Machine-learning estimates, not calculations

Q: What does estimated r²SCAN+rVV10 give for Tm(0001)/PtGe(011)?
A: The work per unit area to separate the interface into two free surfaces is 3.7 J m-2.

Q: What does estimated r²SCAN+rVV10 give for Pm-3m PaIr3(100) on Pm-3m KNiF3(100) (remark: this method failed a lab check: work of separation)?
A: The work per unit area to separate the interface into two free surfaces is 1.74 J m-2.

Task: estimate the estimated r²SCAN+rVV10 result for ZnSe(110)/rhombohedral CuAlO₂(011̄2).
Answer: work per unit area to separate the interface into two free surfaces 0.4 J m-2

Task: estimate the estimated r²SCAN+rVV10 result for TiB(210)/LaH₂(110).
Answer: work per unit area to separate the interface into two free surfaces 1.75 J m-2

Task: estimate the estimated r²SCAN+rVV10 result for SmRh(110)/Fe₄N(100).
Answer: work per unit area to separate the interface into two free surfaces 3.33 J m-2

Task: estimate the estimated r²SCAN+rVV10 result for BiOCl(001)/BaTe₃(001).
Answer: work per unit area to separate the interface into two free surfaces 0.19 J m-2

Task: estimate the estimated r²SCAN+rVV10 result for Sb₂Te(0001)/Cu₂WS₄(001) (remark: this method failed a lab check: work of separation).
Answer: work per unit area to separate the interface into two free surfaces 0.28 J m-2

Q: What does estimated r²SCAN+rVV10 give for Pnma YAlO3(001) on F-43m ZnS(110)?
A: The work per unit area to separate the interface into two free surfaces is 1.51 J m-2.

Task: estimate the estimated r²SCAN+rVV10 result for Pm-3n Mo3Si(100) on Pm-3m TaIr3(100).
Answer: work per unit area to separate the interface into two free surfaces 5.1 J m-2

Q: What does estimated r²SCAN+rVV10 give for Th(111)/CrO₂(101)?
A: The work per unit area to separate the interface into two free surfaces is 4.04 J m-2.

Task: estimate the estimated r²SCAN+rVV10 result for Al(110)/ZrW₂(100).
Answer: work per unit area to separate the interface into two free surfaces 4.53 J m-2

Task: estimate the estimated r²SCAN+rVV10 result for I4/mmm TaNi2(001) on P4/mmm MnPt(001).
Answer: work per unit area to separate the interface into two free surfaces 4.29 J m-2

Task: estimate the estimated r²SCAN+rVV10 result for CuAlTe₂(110)/PbSe(110).
Answer: work per unit area to separate the interface into two free surfaces 0.86 J m-2

Task: estimate the estimated r²SCAN+rVV10 result for a Rh(001) coating on TiSi-terminated Mn5Si3-type Ti₅Si₃(101̄1) (remark: this method has passed no lab check, and failed one on pairs that react).
Answer: reversible work per unit area to separate the interface into two free surfaces 5.57 J m-2

Task: estimate the estimated r²SCAN+rVV10 result for Pm-3m LaPd3(110) on Pna21 BiInO3(010) (remark: this method failed a lab check: work of separation).
Answer: work per unit area to separate the interface into two free surfaces 2.26 J m-2

Q: What does estimated r²SCAN+rVV10 give for Ti(0001)/CsBr(100) (remark: this method failed a lab check: work of separation)?
A: The work per unit area to separate the interface into two free surfaces is 0.73 J m-2.

Task: estimate the estimated r²SCAN+rVV10 result for MnO₂(100)/CsF(110).
Answer: work per unit area to separate the interface into two free surfaces 0.77 J m-2

Task: estimate the estimated r²SCAN+rVV10 result for Co₂FeAl(111)/VB₂(101̄1).
Answer: work per unit area to separate the interface into two free surfaces 3.84 J m-2

Task: estimate the estimated r²SCAN+rVV10 result for Fm-3m CoSi2(110) on Fm-3m Pd(110).
Answer: work per unit area to separate the interface into two free surfaces 4.18 J m-2

Task: estimate the estimated r²SCAN+rVV10 result for cubic La(111)/MgB₂(101̄1).
Answer: work per unit area to separate the interface into two free surfaces 2.4 J m-2

Q: What does estimated r²SCAN+rVV10 give for Ga₂S₃(010)/LaCuO₂(011̄2)?
A: The work per unit area to separate the interface into two free surfaces is 0.67 J m-2.

Task: estimate the estimated r²SCAN+rVV10 result for ScTe(101̄0)/LaH₂(111).
Answer: work per unit area to separate the interface into two free surfaces 0.92 J m-2

Task: estimate the estimated r²SCAN+rVV10 result for P63/mmc C(0001) on I4/mcm Zr2Si(101).
Answer: work per unit area to separate the interface into two free surfaces 1.05 J m-2

Q: What does estimated r²SCAN+rVV10 give for P4/nmm SnO(001) on I4/mmm Sr2TiO4(001)?
A: The work per unit area to separate the interface into two free surfaces is 0.37 J m-2.

Task: estimate the estimated r²SCAN+rVV10 result for CoCr₂O₄(110)/MgAl₂O₄(110).
Answer: work per unit area to separate the interface into two free surfaces 4.65 J m-2

Task: estimate the estimated r²SCAN+rVV10 result for P63/mmc MoSe2(0001) on R-3m NaInS2(10-11).
Answer: work per unit area to separate the interface into two free surfaces 0.29 J m-2

Task: estimate the estimated r²SCAN+rVV10 result for MgB₂(101̄1)/Ru(0001).
Answer: work per unit area to separate the interface into two free surfaces 3.85 J m-2

Task: estimate the estimated r²SCAN+rVV10 result for a Na(110) coating on C-terminated ζ-Fe2N-type W₂C(110) (remark: this method has passed no lab check, and failed one on pairs that react).
Answer: reversible work per unit area to separate the interface into two free surfaces 1.46 J m-2

Task: estimate the estimated r²SCAN+rVV10 result for Pm-3m YZn(111) on Fm-3m Ni(111).
Answer: work per unit area to separate the interface into two free surfaces 3.6 J m-2

Task: estimate the estimated r²SCAN+rVV10 result for Nb₂B₃(010)/TaSi₂(101̄0).
Answer: work per unit area to separate the interface into two free surfaces 3.97 J m-2

Task: estimate the estimated r²SCAN+rVV10 result for V₃Ge(110)/BaPd(010).
Answer: work per unit area to separate the interface into two free surfaces 1.77 J m-2

Q: What does estimated r²SCAN+rVV10 give for Fm-3m TiC(100) on Fm-3m ScS(100)?
A: The work per unit area to separate the interface into two free surfaces is 1.31 J m-2.